# Learned estimates of DFT results

Pr<sub>2</sub>Zr<sub>4</sub>PtSb<sub>3</sub> (#115) was studied in ML-r2SCAN, where its square root of the mean-square Fermi velocity equals 2.98 ×10⁵ m/s.

LaPt<sub>6</sub>Bi<sub>2</sub> (#164) was studied in ML-r2SCAN, where its square root of the mean-square Fermi velocity equals 4.45 ×10⁵ m/s.

Within ML-r2SCAN, Sc<sub>2</sub>GeO (#166) is found to have a square root of the mean-square Fermi velocity of 4.57 ×10⁵ m/s.

Within ML-r2SCAN, ScNb<sub>4</sub>Al<sub>4</sub>Zn (#127) is found to have a square root of the mean-square Fermi velocity of 3.05 ×10⁵ m/s.

Within ML-r2SCAN, Sc<sub>3</sub>Sn (#123) is found to have a square root of the mean-square Fermi velocity of 3.48 ×10⁵ m/s.

Within ML-r2SCAN, Rh3Pt3Zn2 (Pmmm) is found to have a square root of the mean-square Fermi velocity of 4.81 ×10⁵ m/s.

Nb3Ir2Pt (P4/mmm) was studied in ML-r2SCAN, where its square root of the mean-square Fermi velocity equals 5.97 ×10⁵ m/s.

Within ML-r2SCAN, CuRhAl (#107) is found to have a square root of the mean-square Fermi velocity of 6.91 ×10⁵ m/s.

TiTcIrPt (#216) was studied in ML-r2SCAN, where its square root of the mean-square Fermi velocity equals 4.40 ×10⁵ m/s.

La<sub>6</sub>Y<sub>6</sub>Cu<sub>6</sub>Au (#164) was studied in ML-r2SCAN, where its square root of the mean-square Fermi velocity equals 2.64 ×10⁵ m/s.

Within ML-r2SCAN, Ba<sub>3</sub>Nb<sub>2</sub>LaO<sub>9</sub> (#164) is found to have a square root of the mean-square Fermi velocity of 3.56 ×10⁵ m/s.

Within ML-r2SCAN, NbNi<sub>3</sub>Mo<sub>2</sub>Ir<sub>8</sub>Pd (#194) is found to have a square root of the mean-square Fermi velocity of 3.19 ×10⁵ m/s.

Within ML-r2SCAN, LaY<sub>11</sub> (#191) is found to have a square root of the mean-square Fermi velocity of 2.27 ×10⁵ m/s.

CaIr<sub>3</sub>Ge<sub>2</sub> (#191) was studied in ML-r2SCAN, where its square root of the mean-square Fermi velocity equals 7.54 ×10⁵ m/s.

CaVSb<sub>3</sub> (#57) was studied in ML-r2SCAN+rVV10, where its square root of the mean-square Fermi velocity equals 4.42 ×10⁵ m/s.

Within ML-r2SCAN, Y2VIr4Si3 (P-4m2) is found to have a square root of the mean-square Fermi velocity of 2.57 ×10⁵ m/s.

Mg<sub>5</sub>In<sub>2</sub>Ni<sub>2</sub>Pd (#193) was studied in ML-r2SCAN, where its square root of the mean-square Fermi velocity equals 6.11 ×10⁵ m/s.

Within ML-r2SCAN+U, BaAc<sub>2</sub>Mn<sub>2</sub>O<sub>7</sub> (#139) is found to have a square root of the mean-square Fermi velocity of 5.72 ×10⁵ m/s.

Sc<sub>8</sub>Zr<sub>2</sub>In (#12) was studied in ML-r2SCAN, where its square root of the mean-square Fermi velocity equals 1.58 ×10⁵ m/s.

Within ML-r2SCAN, CaPd<sub>2</sub>Zn<sub>10</sub> (#69) is found to have a square root of the mean-square Fermi velocity of 7.34 ×10⁵ m/s.

Sr<sub>2</sub>Pd<sub>6</sub>GaGe (#12) was studied in ML-r2SCAN, where its square root of the mean-square Fermi velocity equals 5.18 ×10⁵ m/s.

LaRhPt (#74) was studied in ML-r2SCAN, where its square root of the mean-square Fermi velocity equals 4.02 ×10⁵ m/s.

RbMn<sub>5</sub>Br<sub>12</sub> (#12) was studied in ML-r2SCAN+U+rVV10, where its square root of the mean-square Fermi velocity equals 0.97 ×10⁵ m/s.

Within ML-r2SCAN, Mg3Al12Ga16Bi8Pb (P-4m2) is found to have a square root of the mean-square Fermi velocity of 7.81 ×10⁵ m/s.